Approximate values: calculated results with some random noise added.

As for monolayer WTeS stacked on monolayer W₀.₅Mo₀.₅Te₂, the conduction band offset of the top layer with respect to the bottom layer with approximate r²SCAN+rVV10 with HSE06 band edges comes out at -0.44 eV.
The approximate HSE06 energy barrier for three-dimensional migration for K interstitial migration in Ge (charge state +1) is 1.34 eV.
Approximate r²SCAN predicts the impurity energy at the interface relative to the Ge interior for phosphorus occupying the germanium site at the interface of GaAs grown on (001)-oriented germanium (2D concentration of 0.78×10¹⁴ atoms per cm²) to be -0.2 eV.
If approximate r²SCAN+rVV10 with HSE06 band edges is used for monolayer MoSeTe stacked on monolayer MoSi₂N₄, the resulting conduction band offset of the top layer with respect to the bottom layer is 0.10 eV.
In the approximate r²SCAN+rVV10 with HSE06 band edges description of Fm-3m SrF₂(110) on P4mm BaTiO₃(110), the conduction band offset of the film with respect to the substrate is 2.08 eV.
Within approximate HSE06, the E_bind (energy released on pairing) for neutral pair from neutral constituents for the H–Li complex (Hᵢ–Li_Zn) in SeZn comes to about 3.3 eV.
For reference, the approximate r²SCAN+rVV10 unrelaxed work of adhesion for 1L MoSSe (S side down) in contact with V(100) (remark: the sheet didn't stay whole) is 5.18 J m-2.
System: La on Ca's site next to O on F's site in CaF2 (Fm-3m); functional: approximate HSE06; E_bind (energy released on pairing) for neutral pair from neutral constituents: about 5.3 eV.
The approximate r²SCAN+rVV10 with HSE06 band edges functional places the valence band offset of the film with respect to the substrate for Cmcm NaAlF4(010) on Cmc21 Ca3Ti2O7(100) at about -5.08 eV.
In approximate HSE06, the E_mig within the (0 0 1) plane associated with Y-vacancy-assisted migration of Y-site La in rhombohedral FOY (charge state -3) is 3.64 eV.
Density functional theory with approximate r²SCAN puts the energy change on moving the impurity from the main interface site to a substitutional site in the silicon interior for an interfacial As_Ge or As_Si defect in the Si₀.₅Ge₀.₅/Si(001) heterostructure (2D concentration of 1.69×10¹⁴ atoms per cm²) (remark: the alloy is an ordered stand-in) at 0.01 eV.
Applied to Pm-3m HfIr3(110) on Cm ScAl3N4(010) [wurtzite (11-20)] (remark: this method failed a lab check: a barrier's change between two metals on one substrate), approximate r²SCAN+rVV10 with HSE06 band edges gives the electron Schottky barrier as about 2.54 eV.
We consider Hf interstitial migration in CdTe (charge state +4), for which the approximate HSE06 energy barrier for three-dimensional migration is 2.24 eV.
Using approximate r²SCAN, we find that the metastable E(0/-1) - E_VBM for the Cu–In complex (Cuᵢ–In_Hf) in monoclinic HfO₂ is 4.2 eV.
Entry for substitutional B on the Al, Ga or In site at the In₀.₅Al₀.₅As/In₀.₅Ga₀.₅As(001) heterointerface (2D concentration of 0.72×10¹⁴ atoms per cm²): approximate r²SCAN segregation energy from bulk In₀.₅Ga₀.₅As = 0.1 eV.
What does approximate r²SCAN give for the E_mig within the (0 0 1) plane of W interstitial migration in AlN (charge state +2, unpaired electrons: 2)? 1.80 eV.
With exchange and correlation described by approximate r²SCAN+rVV10 with HSE06 band edges, the conduction band offset of the film with respect to the substrate for F-43m AlP(110) on Cmcm La3TaO7(001) is about -0.40 eV.
With approximate HSE06, the E_bind (energy released on pairing) for neutral pair from neutral constituents for Mn on Ga's site next to interstitial Li in wurtzite GaN (P63mc) is about 3.00 eV.
